At the ML-r²SCAN+rVV10 with HSE06 band edges level, Fm-3m TiN(100) on I-42m Ag2BaGeS4(001) (remark: this method failed a lab check) shows a Schottky barrier to the conduction band of -0.05 eV.